Machine-learning estimates, not calculations

estimated HSE06 run on 4H-SiC, complex of Al substituting for Si and N substituting for C at nearest-neighbour separation finished: fixed-charge binding energy (q = 0) = 0.96 eV
ML-estimated HSE06 run on rutile (TiO2), Al on Ti's site next to Te on O's site finished: binding energy for Al_Ti(-1) + Te_O(0) → Al_Ti–Te_O(-1) = 0.37 eV
estimated HSE06 run on hexagonal La2O3, Al_La substitution paired with substitutional C on the La sublattice (remark: shallow levels aren't counted) finished: transition level below conduction band (+5/+4) = 5.18 eV
estimated HSE06 run on β-Si3N4, interstitial C next to interstitial Li (remark: shallow levels aren't counted) finished: transition level above valence band (+2/+1) = 1.18 eV
surrogate HSE06 hybrid DFT run on bixbyite indium oxide, complex formed by a Si substitutional on In and a vanadium interstitial defect (remark: shallow levels aren't counted) finished: E_c − ε(3+/2+) = 0.64 eV
estimated HSE06 run on α-Al2O3, C-on-O substitution immediately neighbouring Be occupying one Al site finished: energy gain upon Be_Al(-1) + C_O(+3) → Be_Al–C_O(+2) = 2.81 eV
ML-estimated HSE06 run on quartz-type GeO2, Na_Ge substitutional defect in the first coordination shell of the N interstitial finished: complex binding energy for total charge -3 = 0.82 eV
surrogate HSE06 run on rhombohedral LaAlO3 (R-3c), V_Al-Cr_i pair finished: energy lowering upon pairing, v_Al(-3) + Cr_i(+3) → v_Al–Cr_i(0) = 3.67 eV
ML-predicted HSE06 run on wurtzite AlN (P63mc), iron replacing an aluminum atom next to interstitial nickel (remark: shallow levels aren't counted) finished: ε(+1/0) above the valence band maximum = 2.46 eV
estimated HSE06 run on monoclinic ZrO2 (P21/c), 1NN complex of the Al-on-Zr substitution with As at a site normally held by Zr finished: binding energy of the complex formed via Al_Zr(-1) + As_Zr(+1) → Al_Zr–As_Zr(0) = 0.55 eV
ML-estimated HSE06 run on HfO2 (Pca21), substitutional Fe on the Hf site paired with a single Te atom replacing O at nearest-neighbour distance finished: charge-neutral pair binding energy = 1.94 eV
ML-estimated HSE06 run on α-quartz SiO2 (P3221), single P atom replacing O adjacent to the Sr_Si substitutional defect finished: Fermi-level-dependent binding energy at the valence band's top = 5.66 eV